Surrogate-model predictions

formula; theory; remark; result
Al (001) deposited on N-terminated MoN (11−20); ML-r2SCAN+rVV10; this method has passed no lab check, and failed one on pairs that react; interfacial cleavage energy 1.97 J m-2
film of CoPt (101) (P4/mmm) on LaRu2 (111) (Fd-3m); ML-r2SCAN+rVV10; -; work of separation (WoS) 3.36 J m-2